Task: estimate the ML-r2SCAN+rVV10 shifted to the HSE06 gap result for C18H8O2Se2 (I-4m2).
Answer: direct absorption at 589 nm 0.0 per μm

Task: estimate the ML-DFT (r2SCAN) result for MgAl2F8 (C2/m).
Answer: vibrational free energy (50 K) 68.7 meV/atom

Task: estimate the ML-r2SCAN+rVV10 result for a P-3m1 MgCl2(0001)/P-3m1 CaMg2As2(0001) junction.
Answer: shortest distance across 3.00 Å

Q: What does ML-DFT (r2SCAN) give for Ba3Pd4Zn2 (C2/m)?
A: The states at the Fermi level is 0.457 per eV per atom.

Q: What does ML-DFT (r2SCAN) give for CuPbTeO6 (C2/c)?
A: The predicted gap slope with log volume is 0.94 eV.

Q: What does ML-DFT (r2SCAN) give for Cr7InCu2Ir2Rh8 (Cmc21)?
A: The reflectance (dip in reflectance) is 58.8 %.

Task: estimate the ML-r2SCAN+rVV10 result for non-crystalline Ge10In16S74 (remark: a learned potential made the glass).
Answer: mean coordination 2.8

Q: What does ML-r2SCAN+rVV10 shifted to the HSE06 gap give for LaAu3Br12 (P3121)?
A: The efficiency of an ideal solar cell 0.5 μm thick by direct absorption is 17.9 %.

Task: estimate the ML-DFT (r2SCAN) result for Zr3CdCu3Sn12Ge3 (P4/mcc).
Answer: sunlight absorbed by an opaque piece 29.4 %

Task: estimate the ML-r2SCAN+rVV10 result for an I41md TaP(001)/F-43m InSb(110) junction.
Answer: shortest distance across 2.75 Å

Task: estimate the ML-DFT (r2SCAN) result for Mg2Au5Ge (I4mm).
Answer: interband ε2 (5 eV) 4.39

Task: estimate the ML-DFT (r2SCAN) result for Sr2Al5Zn5 (Pmmm).
Answer: absorption of a small sphere in water (400 to 700 nm) 10.9 μm²/μm³

Q: What does ML-r2SCAN+rVV10 give for In4Bi3Sb (Fm-3m)?
A: The volume is 30.2 Å³ per atom.

Task: estimate the ML-r2SCAN+rVV10 result for Sn5BiTe4 (Imm2).
Answer: absorption of a small sphere in water (400 to 700 nm) 8.37 μm²/μm³

Task: estimate the ML-r2SCAN+rVV10 with HSE06 band edges result for a Pm-3m Ca3SnO(110)/C2/m Ga2O3(100) junction.
Answer: conduction offset (film less substrate) 0.89 eV

Task: estimate the ML-DFT (r2SCAN) result for CrNi8Si2 (Immm).
Answer: interband ε2 (1 eV) 52.4